Machine-learning estimates, not calculations

4H-SiC, Ga_Si substitutional defect as a nearest neighbour of the Li-on-Si substitution by ML-predicted HSE06 (remark: shallow levels aren't counted) => location of ε(0/-1) above the valence band edge 0.58 eV
β-Ga2O3, nearest-neighbour configuration of Co at an interstitial site and the S_O substitutional defect by estimated HSE06 (remark: shallow levels aren't counted) => E(+6/+4) − E_VBM 0.69 eV